| Compound | Symmetry | Method | Volume [Å^3/atom] |
|---|---|---|---|
| Na6AuBa2 | C2/m | ML-r²SCAN+rVV10 | 40.7 |
| TaAgIr2 | P4/mmm | ML-r²SCAN | 15.7 |
| RbLi2Ba3Cu2Po2N6 | Cmm2 | ML-r²SCAN | 21.1 |
| KAgSb2O6 | R32 | ML-r²SCAN | 14.3 |
| K2Ce3O6 | C2/m | ML-r²SCAN | 19.6 |
| ZrNb3C3N | P4mm | ML-r²SCAN | 11.5 |
| NaMnGaO4 | Pmmn | ML-r²SCAN | 11.1 |
| HfSi2Co | P3m1 | ML-r²SCAN | 14.8 |
| TmCuGa5O10 | Ibam | ML-r²SCAN+U | 10.8 |
| CoFe6Cu | R-3m | ML-r²SCAN | 11.6 |
| Zr2CuGa16 | R3m | ML-r²SCAN | 17.2 |
| Ba3Ni3P2WO14 | P3m1 | ML-r²SCAN | 13.3 |